Neural-network predictions (not calculations)

ML-r2SCAN predicts that Sr2InGa2 (space group C2/m) has a reflectance at 450 nm of 51.8 %.
ML-r2SCAN gives Th7Pd3 (space group P6_3mc) a reflectance at 450 nm of 66.0 %.
ML-r2SCAN gives Ti4In2GaN (space group P-3m1) a reflectance at 450 nm of 50.0 %.
ML-r2SCAN gives TiBe2W8 (space group C2/m) a reflectance at 450 nm of 53.2 %.
ML-r2SCAN+rVV10 predicts that Zn2NiPtS4 (space group P4_2nm) has a reflectance at 450 nm of 27.9 %.
ML-r2SCAN gives Pd2NPtAu4 (space group P63/mmc) a reflectance at 450 nm of 50.6 %.
ML-r2SCAN gives Zn3Pd4Rh15Au2 (space group R3) a reflectance at 450 nm of 70.8 %.
ML-r2SCAN gives Sc6Al5Bi (space group Immm) a reflectance at 450 nm of 53.6 %.
ML-r2SCAN gives PdCu4Mg (space group Immm) a reflectance at 450 nm of 57.7 %.
ML-r2SCAN gives La6Rh2IrN (space group R3) a reflectance at 450 nm of 45.2 %.
ML-r2SCAN gives MgIr3Ga2 (space group P4/mmm) a reflectance at 450 nm of 45.8 %.
ML-r2SCAN predicts that Ti4NiC2P (space group P-6m2) has a reflectance at 450 nm of 49.0 %.
ML-r2SCAN predicts that Sc2Ni3Al (space group P6_3/mmc) has a reflectance at 450 nm of 58.0 %.
ML-r2SCAN predicts that Ca2ZnGa4Co2Ru2 (space group I-4m2) has a reflectance at 450 nm of 48.5 %.
ML-r2SCAN gives CaNi4ZnGa2 (space group R-3m) a reflectance at 450 nm of 47.8 %.
ML-r2SCAN predicts that Sr2RhSi3 (space group P6/mmm) has a reflectance at 450 nm of 37.2 %.
ML-r2SCAN predicts that Mn2VB2 (space group P4/mbm) has a reflectance at 450 nm of 53.0 %.
ML-r2SCAN gives Y6CoSb16Au (space group Immm) a reflectance at 450 nm of 54.4 %.
ML-r2SCAN gives Pt2Si (space group P4/nmm) a reflectance at 450 nm of 51.1 %.
ML-r2SCAN gives Ta2Pd2Ge3 (space group Cmcm) a reflectance at 450 nm of 49.6 %.
ML-r2SCAN gives Ba2Au2Bi (space group Immm) a reflectance at 450 nm of 44.5 %.
ML-r2SCAN gives Ba2FSn5 (space group Cmcm) a reflectance at 450 nm of 55.7 %.
ML-r2SCAN gives Mg2Pd8Zr (space group C2/m) a reflectance at 450 nm of 56.6 %.
ML-r2SCAN+rVV10 gives RhCrS2 (space group P-4m2) a reflectance at 450 nm of 39.6 %.